Surrogate-model predictions

With ML-estimated r2SCAN+rVV10, we obtain for a Si(110) [Fd$\bar{3}$m]/RbNdSe$_2$(10$\bar{1}$4) [R$\bar{3}$m] stack an ideal work of separation of 0.72 J/m^2.
Calculations on a ScTe(10$\bar{1}$1) [P6$_3$/mmc]/ZrGe$_2$(010) [Cmcm] stack with ML-estimated r2SCAN+rVV10 yield an ideal work of separation of 1.99 J/m^2.
Calculations on P-62m Pt2Ge(10-10) on R-3m NaInSe2(11-20) with ML-estimated r2SCAN+rVV10 (remark: this method failed a lab check: work of separation) yield an ideal work of separation of 1.33 J/m^2.
With ML-estimated r2SCAN+rVV10, we obtain for Tl(0001) bonded to B-terminated HfB$_2$(0001) (remark: this method has passed no lab check, and failed one on pairs that react) an ideal work of separation of 1.94 J/m^2.
Calculations on a Pd(100) [Fm$\bar{3}$m]/CaAg(111) [Cmcm] stack with ML-estimated r2SCAN+rVV10 yield an ideal work of separation of 3.2 J/m^2.
With ML-estimated r2SCAN+rVV10, we obtain for a LaPt$_2$(111) [Fd$\bar{3}$m]/SrZn$_2$As$_2$(0001) [P$\bar{3}$m1] stack (remark: this method failed a lab check: work of separation) an ideal work of separation of 2.02 J/m^2.
Calculations on a HfIr$_3$(111) [Pm$\bar{3}$m]/V$_3$Ge(111) [Pm$\bar{3}$n] stack with ML-estimated r2SCAN+rVV10 yield an ideal work of separation of 5.01 J/m^2.
Calculations on a Nb$_3$S$_4$(10$\bar{1}$0) [P6$_3$/m]/ScPt(110) [Pm$\bar{3}$m] stack with ML-estimated r2SCAN+rVV10 yield an ideal work of separation of 2.03 J/m^2.
With ML-estimated r2SCAN+rVV10, we obtain for a TaB$_2$(10$\bar{1}$2) [P6/mmm]/ThNiSn(110) [F$\bar{4}$3m] stack (remark: this method failed a lab check: work of separation) an ideal work of separation of 3.34 J/m^2.
With ML-estimated r2SCAN+rVV10, we obtain for Immm Nb3B4(101) on I41md TaAs(001) an ideal work of separation of 5.04 J/m^2.
Calculations on a Zr$_3$AlN(001) [Cmcm]/V$_3$Ge(111) [Pm$\bar{3}$n] stack with ML-estimated r2SCAN+rVV10 yield an ideal work of separation of 3.9 J/m^2.
Calculations on a SrBi$_2$O$_4$(100) [C2/m]/SnS(100) [Pnma] stack with ML-estimated r2SCAN+rVV10 yield an ideal work of separation of 0.33 J/m^2.
Calculations on C2/m Y2Si2O7(010) on Pm-3m Ca3SnO(110) with ML-estimated r2SCAN+rVV10 yield an ideal work of separation of 1.88 J/m^2.
With ML-estimated r2SCAN+rVV10, we obtain for a LuIr$_2$(111) [Fd$\bar{3}$m]/HoTl(111) [Pm$\bar{3}$m] stack an ideal work of separation of 4.07 J/m^2.
Calculations on a Co$_2$MnSi(211) [Fm$\bar{3}$m]/Ir(111) [Fm$\bar{3}$m] stack with ML-estimated r2SCAN+rVV10 yield an ideal work of separation of 4.83 J/m^2.
With ML-estimated r2SCAN+rVV10, we obtain for a Mo$_3$B$_2$(110) [P4/mbm]/MoP(10$\bar{1}$1) [P$\bar{6}$m2] stack an ideal work of separation of 5.31 J/m^2.
Calculations on I4/mcm Ir3Si(101) on Cmce KO(111) with ML-estimated r2SCAN+rVV10 (remark: this method failed a lab check: work of separation) yield an ideal work of separation of 0.67 J/m^2.
Calculations on Fm-3m Cu(110) on P3112 V6C5(0001) with ML-estimated r2SCAN+rVV10 yield an ideal work of separation of 3.81 J/m^2.
Calculations on a Na(110) [Im$\bar{3}$m]/WSi$_2$(110) [I4/mmm] stack with ML-estimated r2SCAN+rVV10 yield an ideal work of separation of 1.45 J/m^2.
With ML-estimated r2SCAN+rVV10, we obtain for a NbSe$_3$(001) [P2$_1$/m]/Co$_2$FeAl(110) [Fm$\bar{3}$m] stack an ideal work of separation of 1.81 J/m^2.
Calculations on Ta(110) bonded to W$_2$C(101) with ML-estimated r2SCAN+rVV10 (remark: this method has passed no lab check, and failed one on pairs that react) yield an ideal work of separation of 5.06 J/m^2.
Calculations on a Cu$_3$Al(001) [Pmmn]/Sr(10$\bar{1}$1) [P6$_3$/mmc] stack with ML-estimated r2SCAN+rVV10 yield an ideal work of separation of 1.88 J/m^2.
Calculations on an Ag$_3$PS$_4$(010) [Pmn2$_1$]/Ag$_3$AsS$_4$(010) [Pmn2$_1$] stack with ML-estimated r2SCAN+rVV10 yield an ideal work of separation of 0.62 J/m^2.
With ML-estimated r2SCAN+rVV10, we obtain for an Ag$_2$ZnSiO$_4$(010) [Pc]/PtF$_4$(110) [Fdd2] stack an ideal work of separation of 1.5 J/m^2.